# Machine-learning estimates for possibly hypothetical materials (not calculations)

ML-r2SCAN meta-GGA gives amorphous As61Al34Ti5 oxynitride with 40% N (remark: a learned potential made the glass) an energy of formation (E_form) of -1.69 eV atom⁻¹. ML-r²SCAN+D3 predicts that amorphous Ga0.6As0.21Ge0.19 (remark: a learned potential made the glass) has an energy of formation (E_form) of -0.34 eV atom⁻¹.